ML estimates for materials that may not exist

[ML-r2SCAN+rVV10] Rh(111) bonded to PtSi(011) (remark: this method failed a lab check): work of separation = 3.83 J/m^2
[ML-r²SCAN] Bi2BaO6(0001) slab (P6_3/mcm, No. 193), from the bulk band edges: VBM depth below vacuum = 5.19 eV
[ML-r²SCAN] VFe3Si4 (Pm), (011) surface: nitrogen adsorption energy calculated with the r²SCAN functional = -0.92 eV
[an ML model of a learned potential] glassy Si31.8Mg2.9Ti1.4O53N10.9: dens. = 2.43 g/cm^3
[an ML model of a dielectric-dependent hybrid + SOC] LaScO3/BaTiO3 heterostructure (substrate: BaGeO3(001)) (remark: this method failed a lab check): conduction band discontinuity ΔEc (positive if higher in the second layer) = -2.75 eV
[ML-r2SCAN+rVV10] Ni(111) on Hf-ended HfB2(0001) (aluminium diboride structure) (remark: this method failed a lab check): work of separation = 5.37 J/m^2
[ML-r2SCAN+rVV10] glassy Zn-Ge-W-O (cation ratio Zn:Ge:W = 62:26:12) (remark: a learned potential made the glass): dens. = 5.50 g/cm^3
[ML-r2SCAN with hybrid band edges] a-Al2Ti2O7 on a single-layer MoS2 substrate (remark: a learned potential made the glass; this method failed a lab check): conduction band discontinuity ΔEc (positive if higher in the insulator) = 1.02 eV
[ML-DD-RSH-CAM] AlTaO4 (I41md), interstitial Cu (remark: further charges may be stable): (0/−1) charge transition level above the VBM = 5.39 eV
[ML-r²SCAN] SnRhV6 (Pm-3, No. 200): predicted band-gap energy = 0.00 eV
[ML-r2SCAN on a learned potential's paths] PdYSi (Pnma, No. 62), Pd(i) migration, path: the easiest: activation barrier for hopping = 0.67 eV
[ML-r2SCAN with HSE06's shift] glassy Ga4SbSe5 (remark: a learned potential made the glass; this method failed a lab check): predicted optical band gap Eg from the Tauc plot = 1.30 eV